# Neural-network predictions for real and hypothetical materials (not first-principles results)

ML-r2SCAN run on tetragonal Ca2 Cu1 Li1 N2 (P42/mnm) finished: total infrared intensity = 4206 km/mol
ML-r2SCAN run on monoclinic Ba2 O5 W1 (C2) finished: total infrared intensity = 6080 km/mol
ML-r2SCAN run on trigonal Al2 Ge1 H5 Li1 Sr1 (P3m1) finished: total infrared intensity = 11920 km/mol
ML-r²SCAN+U+rVV10 and HSE06 run on monoclinic Cl2 Ge1 Mn4 O7 Te1 (P21/m) finished: total infrared intensity = 7408 km/mol
ML-r²SCAN+rVV10 and r²SCAN run on monoclinic Cd1 Cs4 Sm4 Te12 Zn3 (Pm) finished: total infrared intensity = 2526 km/mol
ML-r2SCAN run on Sr2ZrTiO6 (Cm) finished: total infrared intensity = 16068 km/mol
ML-r²SCAN+rVV10 and r²SCAN run on Dy2H4S (R-3m) finished: total infrared intensity = 14186 km/mol
ML-r²SCAN+rVV10 and r²SCAN run on Ga4SiAg4Ge3S16 (Amm2) finished: total infrared intensity = 6280 km/mol
ML-r2SCAN run on tetragonal Ac3 Nb2 O12 V1 (I4/m) finished: total infrared intensity = 19367 km/mol
ML-r²SCAN+U and HSE06 run on orthorhombic Mn1 O11 P4 (Cmme) finished: total infrared intensity = 11397 km/mol
ML-r²SCAN+U and HSE06 run on monoclinic Cl2 F6 K2 Zn3 (P21/c) finished: total infrared intensity = 2343 km/mol
ML-r2SCAN run on tetragonal As4 Be1 Ga2 Sn1 (I-4) finished: total infrared intensity = 1693 km/mol
ML-r²SCAN+rVV10 and r²SCAN run on triclinic Bi2 Br7 Cs1 (P-1) finished: total infrared intensity = 1299 km/mol
ML-r2SCAN run on triclinic Ga7 O12 Sc1 (P-1) finished: total infrared intensity = 14199 km/mol
ML-r²SCAN and HSE06 run on orthorhombic Mg2 O5 Sc2 (Cmcm) finished: total infrared intensity = 7471 km/mol
ML-r2SCAN run on trigonal Al1 Ba1 Ge1 H1 (P3m1) finished: total infrared intensity = 6217 km/mol